Read every value below as a machine-learned estimate of what the stated method would give, not as a calculation or measurement. Some random noise has been added.

[ML-HSE] The pair binding energy for neutral pair from neutral constituents (positive means attraction) for the complex formed by the C interstitial and an Au substitutional in diamond cubic Si is 1.0 eV.
The predicted incremental binding energy (separate cluster and interstitial minus the combined complex, all neutral) for the defect in Si-I made by adding an interstitial boron atom to a monovacancy with four B substituted in its first shell, using ML-HSE, is 3.66 eV.
The ML-HSE data give the attachment energy (one extra neutral interstitial joining a neutral cluster, positive if bound) for the vacancy-centred Se2V cluster in diamond cubic Si with one nickel atom in an interstitial position attached as about 2.20 eV.
Based on ML-HSE, the stepwise interstitial binding energy for an interstitial hydrogen atom added to a vacancy decorated with four N on adjacent substitutional sites in diamond-cubic Ge (Fd-3m) (remark: all defects neutral) is estimated at about 2.27 eV.
Turning to a complex of silver in an interstitial position and platinum in an interstitial position in diamond cubic Si, the ML-HSE binding energy (positive if they attract) (between neutral defects) amounts to 0.89 eV.
For the Cr-Ti pair (Cr_i–Ti_i) in diamond-cubic germanium, ML-HSE gives the Eb (neutral defects, positive = bound) as 1.6 eV.
For Zr on Ge's site next to interstitial W in diamond-cubic Ge (Fd-3m), the complex binding energy (> 0 is attractive) for neutral defects expected from ML-HSE is 2.00 eV.
The ML-HSE interstitial trapping energy for an extra carbon atom between lattice sites added to a complex of one vacancy and four Ga on adjoining lattice sites in Ge (remark: all defects neutral) is about 5.5 eV.
Result for the palladium–hydrogen complex (Pd_Ge–H_i) in germanium (Ge), ML-HSE level, pairing energy (isolated defects minus complex) for neutral defects: 2.0 eV.
Evaluating the binding energy (positive if they attract) (between neutral defects) for C on Ge's site next to interstitial Ru in zinc-blende SiGe (F-43m, an ordered alloy) with ML-HSE gives about 0.6 eV.
In this work, the Eb for neutral pair from neutral constituents (isolated defects minus complex) for a Nb substitutional on Ge complexed with a H substitutional on Si in zinc-blende SiGe (ordered alloy phase) at the ML-HSE level is 2.73 eV.
Based on ML-HSE, the neutral-interstitial binding energy for the fluorine interstitial trapped by the vacancy-dopant cluster Te3V in diamond cubic Si (Fd-3m) is estimated at 2.61 eV.
The ML-HSE result for the trap binding energy (last interstitial only, all species neutral, positive if trapped) of palladium at an interstitial site bound to the vacancy-dopant cluster Bi4V in diamond-cubic Ge (Fd-3m) is about 0.5 eV.
When a substitutional N dopant complexed with a substitutional Zn dopant in diamond-cubic germanium is treated with ML-HSE, the complex binding energy for neutral defects (energy cost of separating the pair) is 1.7 eV.
With exchange and correlation described by ML-HSE, the pairing energy for neutral defects (isolated defects minus complex) for a nearest-neighbor Y_Ge–Cu_Ge pair in zinc-blende SiGe (long-range-ordered alloy) is 1.1 eV.
With the ML-HSE functional, the binding energy E_b (neutral pair from neutral constituents, positive = bound) for the Nb–Pt complex (Nb_i–Pt_i) in Ge works out to 1.0 eV.
